Estimates, from a fitted model

ML-estimated lattice parameter a [Å]:
CuTi₀.₂₇Ge₁.₇₃Se₄ (#227) | 10.2
LiSi₂Zn (#225) | 6.8
InMgLa₂ (#225) | 7.2
NiZnZr (#189) | 6.9
Zn₀.₉Mg₁.₁GeO₄ (#227) | 8.1
Ca3Mn1.3Ni0.7O6 (R-3c) | 9.0
CeCsTeSe (#166) | 4.64
Mo₃In₁₅Al₂ (#127) | 10.5
LaCo0.4Ni0.6O3 (R-3c) | 5.42
SnAg₆SO₈ (#141) | 7.5
Pb₂Ho₂O₇ pyrochlore | 10.5
K1.4Na0.6ZnF6 (Fm-3m) | 7.4
Mn₃Y₂B (#166) | 5.51
Cs0.2Zn0.9V1.8F6 (Fd-3m) | 8.0
YbH₃S₃ (#176) | 7.9
BaSbF₆ (#148) | 7.8
Ag₃NaLi₂C₆N₆ (#162) | 6.8
Fe₂Li₆C₄SO₁₆ (#203) | 10.4
Fe₁.₈₉Ni₀.₉Pd₀.₀₆₃Rh₀.₁₄₇P (#82) | 9.4
CoNiBi₀.₁₂As₅.₈₈ (#204) | 8.6
Ca₄O₉Ta₂ (#165) | 5.74
CoAs₂.₅P₀.₅ (#204) | 8.3
Cs2LiFeF6 (P-3m1) | 6.4
Rb0.2Cs0.8Cl (Fm-3m) | 8.3